Estimates for ideal, clean interfaces

formula; method; remark; work of separation W_sep [J/m²]
trigonal BaSb2O6 (11-20) covered by hexagonal WS2 (0001); ML-estimated r2SCAN+rVV10; -; 0.31
orthorhombic KCuO2 (110) covered by cubic CoSi (111); ML-estimated r2SCAN+rVV10; this method failed a lab check: work of separation; 1.4